A fitted model's guesses for real and hypothetical materials (not simulated directly):

1. MnFe3In3RhO12(10-10) slab (P63/mmc, No. 194): ML-r2SCAN+U surface energy per unit area 1.29 J m⁻²